Approximate values from a learned model for possibly hypothetical materials (not calculations).

ML-DFT-r2SCAN run on amorphous Al₂O₃ with an In₃Pt overlayer (remark: a learned potential made the glass) finished: W_sep (unrelaxed) = 0.49 J m-2
ML-DFT-r2SCAN run on amorphous SiO₂ with a W₃Ba overlayer (remark: a learned potential made the glass) finished: W_sep (unrelaxed) = 2.03 J m-2
ML-DFT-r2SCAN run on amorphous ZrO₂ with a ZrMg overlayer (remark: a learned potential made the glass) finished: W_sep (unrelaxed) = 2.56 J m-2
ML-DFT-r2SCAN run on crystalline AgHf on amorphous Al2O3 with 4.5 O/nm² between them (remark: a learned potential made the glass) finished: W_sep (unrelaxed) = 3.06 J m-2
ML-DFT-r2SCAN run on Pt3Re on amorphous ZrO2 (remark: a learned potential made the glass) finished: W_sep (unrelaxed) = 1.72 J m-2
ML-DFT-r2SCAN run on amorphous HfSiO₄ with a Hf₃Mo overlayer, with 2 interfacial O atoms per nm² (remark: a learned potential made the glass) finished: W_sep (unrelaxed) = 2.67 J m-2
ML-DFT-r2SCAN run on V3Mo on amorphous ZrO2 (remark: a learned potential made the glass) finished: W_sep (unrelaxed) = 3.62 J m-2
ML-DFT-r2SCAN run on amorphous HfSiO₄ with a crystalline W₃ZrC₄ overlayer (remark: a learned potential made the glass) finished: W_sep (unrelaxed) = 1.14 J m-2
ML-DFT-r2SCAN run on amorphous HfO₂ with a largely disordered PbRh overlayer (remark: a learned potential made the glass) finished: W_sep (unrelaxed) = 0.54 J m-2
ML-DFT-r2SCAN run on amorphous HfO₂ with a crystalline Ru₃W overlayer, with 4.5 interfacial O atoms per nm² (remark: a learned potential made the glass) finished: W_sep (unrelaxed) = 2.31 J m-2
ML-DFT-r2SCAN run on amorphous Al₂O₃ with an Ir₃Mn overlayer (remark: a learned potential made the glass) finished: W_sep (unrelaxed) = 1.56 J m-2
ML-DFT-r2SCAN run on amorphous HfSiO₄ with a W₃V overlayer (remark: a learned potential made the glass) finished: W_sep (unrelaxed) = 1.94 J m-2
ML-DFT-r2SCAN run on amorphous ZrO₂ with an InMo overlayer (remark: a learned potential made the glass) finished: W_sep (unrelaxed) = 0.66 J m-2
ML-DFT-r2SCAN run on amorphous HfO₂ with a crystalline MoAuN₂ overlayer, with 7 interfacial O atoms per nm² (remark: a learned potential made the glass) finished: W_sep (unrelaxed) = 3.20 J m-2
ML-DFT-r2SCAN run on amorphous Al₂O₃ with a crystalline Sr overlayer, with 4.5 interfacial O atoms per nm² (remark: a learned potential made the glass) finished: W_sep (unrelaxed) = 2.53 J m-2
ML-DFT-r2SCAN run on amorphous HfO₂ with an AgPt overlayer (remark: a learned potential made the glass) finished: W_sep (unrelaxed) = 0.93 J m-2
ML-DFT-r2SCAN run on amorphous ZrO₂ with a LuSe overlayer (remark: a learned potential made the glass) finished: W_sep (unrelaxed) = 2.69 J m-2
ML-DFT-r2SCAN run on amorphous SiO₂ with a HfSn overlayer (remark: a learned potential made the glass) finished: W_sep (unrelaxed) = 0.46 J m-2
ML-DFT-r2SCAN run on amorphous HfO₂ with a crystalline Zr₃TiN₄ overlayer (remark: a learned potential made the glass) finished: W_sep (unrelaxed) = 2.15 J m-2
ML-DFT-r2SCAN run on CaZr on amorphous SiO2 (remark: a learned potential made the glass) finished: W_sep (unrelaxed) = 2.83 J m-2
ML-DFT-r2SCAN run on amorphous Al₂O₃ with a Bi₃Zr overlayer (remark: a learned potential made the glass) finished: W_sep (unrelaxed) = 0.42 J m-2
ML-DFT-r2SCAN run on amorphous HfO₂ with a SrTi overlayer (remark: a learned potential made the glass) finished: W_sep (unrelaxed) = 2.88 J m-2
ML-DFT-r2SCAN run on amorphous ZrO₂ with an Al₃La overlayer (remark: a learned potential made the glass) finished: W_sep (unrelaxed) = 2.28 J m-2
ML-DFT-r2SCAN run on crystalline MoVN2 on amorphous ZrO2 (remark: a learned potential made the glass) finished: W_sep (unrelaxed) = 2.07 J m-2